Compound	Symmetry	Functional	Logarithmic volume derivative of the magnetic moment
La6In2Fe3Co7Ir10	Cmmm, no. 65	ML-r2SCAN	0.7